Pb2Ag3Mn3Se10 (C2/m)
functional: ML-r²SCAN
percentage of solar radiation absorbed by an opaque slab: 57 %

Ni4Rh5 (I4/mmm)
functional: ML-r²SCAN
percentage of solar radiation absorbed by an opaque slab: 24 %

Sr3Ni2CoHf3 (P-62m)
functional: ML-r²SCAN
percentage of solar radiation absorbed by an opaque slab: 47 %

SnCuMgSc (P3m1)
functional: ML-r²SCAN
percentage of solar radiation absorbed by an opaque slab: 46 %

SrCu2P4 (Fddd)
functional: ML-r²SCAN
percentage of solar radiation absorbed by an opaque slab: 61 %

SnRu5Y4 (P4/mmm)
functional: ML-r²SCAN
percentage of solar radiation absorbed by an opaque slab: 44 %

W2Pd4Sn3Be9 (P6/mmm)
functional: ML-r²SCAN
percentage of solar radiation absorbed by an opaque slab: 41 %

CaLa2Ni9 (R-3m)
functional: ML-r²SCAN
percentage of solar radiation absorbed by an opaque slab: 40 %

AuPd5Se8 (F-43m)
functional: ML-r²SCAN
percentage of solar radiation absorbed by an opaque slab: 45 %

Nb4ZrC5 (Immm)
functional: ML-r²SCAN
percentage of solar radiation absorbed by an opaque slab: 42 %

Sn2Ga2Mg3 (C2/m)
functional: ML-r²SCAN
percentage of solar radiation absorbed by an opaque slab: 41 %

Cu2Ga2Sr5Si12B12 (Pn-3)
functional: ML-r²SCAN
percentage of solar radiation absorbed by an opaque slab: 56 %